Predictions of a model fitted to DFT for possibly hypothetical materials.

Crystal & Theory & Remark & Result \\
\hline
amorphous Nb50Sc30Mg20 oxide & ML-HSE06 & a learned potential made the glass & estimated electronic gap counting tail states 4.37 eV \\
amorphous Ge22Si22Te51Se5 & ML-r2SCAN with HSE06's shift & a learned potential made the glass; this method failed a lab check & estimated optical gap E_opt from Tauc extrapolation 0.86 eV \\